Estimated by a model fitted to DFT

Task: estimate the surrogate r2SCAN+rVV10 result for P-3m1 Sb2Te(0001) on P63/mmc Hf2S(0001).
Answer: ideal work of separation (W_sep) 2.05 J m⁻²

Task: estimate the surrogate r2SCAN+rVV10 result for ZrAl3(101) (I4/mmm) on Sr2NBr(10-14) (R-3m) (remark: this method failed a lab check: work of separation).
Answer: ideal work of separation (W_sep) 1.41 J m⁻²

Q: What does surrogate r2SCAN+rVV10 give for SrCaGe(100) (Pnma) on AlN(10-10) (P63mc)?
A: The ideal work of separation (W_sep) is 1.54 J m⁻².

Q: What does surrogate r2SCAN+rVV10 give for Pt(100) (Fm-3m) on LiNbO2(0001) (P63/mmc) (remark: this method failed a lab check: work of separation)?
A: The ideal work of separation (W_sep) is 1.51 J m⁻².

Task: estimate the surrogate r2SCAN+rVV10 result for TaNi2(001) (I4/mmm) on V2AlC(10-10) (P63/mmc).
Answer: ideal work of separation (W_sep) 2.75 J m⁻²

Task: estimate the surrogate r2SCAN+rVV10 result for HoHg(111) (Pm-3m) on Al4C3(0001) (R-3m) (remark: this method failed a lab check: work of separation).
Answer: ideal work of separation (W_sep) 1.61 J m⁻²

Q: What does surrogate r2SCAN+rVV10 give for ZrGe(110) (Pnma) on WN(10-10) (P-6m2)?
A: The ideal work of separation (W_sep) is 1.73 J m⁻².

Q: What does surrogate r2SCAN+rVV10 give for P63/mmc MoS2(0001) on P-4m2 AlGaAs2(112) [zincblende (110)]?
A: The ideal work of separation (W_sep) is 0.26 J m⁻².

Q: What does surrogate r2SCAN+rVV10 give for the Y(0001)/Ti2N(111) (anti-rutile type) interface (remark: this method has passed no lab check, and failed one on pairs that react)?
A: The separation work is 2.53 J m⁻².

Q: What does surrogate r2SCAN+rVV10 give for Cu2O(110) (Pn-3m) on Li3NbO4(110) (I-43m)?
A: The ideal work of separation (W_sep) is 1.39 J m⁻².

Task: estimate the surrogate r2SCAN+rVV10 result for P63/mmc ScTe(10-10) on P-3m1 HfTe2(0001).
Answer: ideal work of separation (W_sep) 0.22 J m⁻²

Task: estimate the surrogate r2SCAN+rVV10 result for Ta2C(01-11) (P-3m1) on LaCuOSe(100) (P4/nmm) (remark: this method failed a lab check: work of separation).
Answer: ideal work of separation (W_sep) 1.65 J m⁻²

Task: estimate the surrogate r2SCAN+rVV10 result for Pm-3m NdZn(100) on P41212 SiO2(100) (remark: this method failed a lab check: work of separation).
Answer: ideal work of separation (W_sep) 2.93 J m⁻²

Task: estimate the surrogate r2SCAN+rVV10 result for Fm-3m TaN(100) on P42/m PdS(001) (remark: this method failed a lab check: work of separation).
Answer: ideal work of separation (W_sep) 2.17 J m⁻²

Task: estimate the surrogate r2SCAN+rVV10 result for Ta5N6(0001) (P63/mcm) on Ta2AlC(0001) (P63/mmc).
Answer: ideal work of separation (W_sep) 2.95 J m⁻²

Q: What does surrogate r2SCAN+rVV10 give for Pt2B(0001) (P63/mmc) on Li(110) (Im-3m)?
A: The ideal work of separation (W_sep) is 2.87 J m⁻².

Task: estimate the surrogate r2SCAN+rVV10 result for V2C(110) (Pbcn) on GaGeTe(0001) (R-3m) (remark: this method failed a lab check: work of separation).
Answer: ideal work of separation (W_sep) 2.26 J m⁻²

Q: What does surrogate r2SCAN+rVV10 give for Pm-3m YZn(100) on Pm-3m SmRh(111)?
A: The ideal work of separation (W_sep) is 3.32 J m⁻².

Q: What does surrogate r2SCAN+rVV10 give for Pr2O2Te(103) (I4/mmm) on BaZnOS(010) (Cmcm)?
A: The ideal work of separation (W_sep) is 0.69 J m⁻².

Task: estimate the surrogate r2SCAN+rVV10 result for ZnSiAs2(110) (I-42d) on CrSi2(10-10) (P6222).
Answer: ideal work of separation (W_sep) 1.79 J m⁻²

Task: estimate the surrogate r2SCAN+rVV10 result for VTc(100) (Pm-3m) on CaGeN2(001) (I-42d) (remark: this method failed a lab check: work of separation).
Answer: ideal work of separation (W_sep) 3.07 J m⁻²

Q: What does surrogate r2SCAN+rVV10 give for I41md NbAs(103) on C2/m AlWO4(20-1) (remark: this method failed a lab check: work of separation)?
A: The ideal work of separation (W_sep) is 0.64 J m⁻².

Task: estimate the surrogate r2SCAN+rVV10 result for the Be(0001)/YF3(010) (β-YF3 type) interface (remark: this method failed a lab check: a work of adhesion's change between two substrates).
Answer: separation work 0.31 J m⁻²

Task: estimate the surrogate r2SCAN+rVV10 result for HgIn(01-12) (R-3m) on ZrS2(0001) (P-3m1) (remark: this method failed a lab check: work of separation).
Answer: ideal work of separation (W_sep) 0.5 J m⁻²

Q: What does surrogate r2SCAN+rVV10 give for Hf2Ge(101) (I4/mcm) on HfSiO4(110) (I41/amd) (remark: this method failed a lab check: work of separation)?
A: The ideal work of separation (W_sep) is 1.24 J m⁻².

Q: What does surrogate r2SCAN+rVV10 give for MgWO4(010) (P2/c) on NaTlO2(10-14) (R-3m)?
A: The ideal work of separation (W_sep) is 0.73 J m⁻².

Task: estimate the surrogate r2SCAN+rVV10 result for Mg3BN3(10-10) (P63/mmc) on CuAlSe2(101) (I-42d).
Answer: ideal work of separation (W_sep) 1.13 J m⁻²

Task: estimate the surrogate r2SCAN+rVV10 result for MoP(0001) (P-6m2) on MnPt(101) (P4/mmm).
Answer: ideal work of separation (W_sep) 4.29 J m⁻²

Q: What does surrogate r2SCAN+rVV10 give for TaRu(101) (P4/mmm) on ScRh3(110) (Pm-3m)?
A: The ideal work of separation (W_sep) is 5.04 J m⁻².

Task: estimate the surrogate r2SCAN+rVV10 result for GaN(11-20) (P63mc) on LaGaO3(100) (Pnma).
Answer: ideal work of separation (W_sep) 1.6 J m⁻²

Task: estimate the surrogate r2SCAN+rVV10 result for TmMg(100) (Pm-3m) on InPO4(011) (Cmcm) (remark: this method failed a lab check: work of separation).
Answer: ideal work of separation (W_sep) 3.75 J m⁻²

Task: estimate the surrogate r2SCAN+rVV10 result for P42/mnm RuO2(110) on I-42d CuPN2(101) (remark: this method failed a lab check: work of separation).
Answer: ideal work of separation (W_sep) 1.22 J m⁻²